Q: What does ML-DFT (r2SCAN) give for La2FeIrGa4 (Amm2)?
A: The density of states at the Fermi energy is 0.521 per eV per atom.

Task: estimate the ML-DFT (r2SCAN) result for cubic KRb₂YF₆ (Pm3̄n, cubic).
Answer: cohesive energy (E_coh) 4.70 eV/atom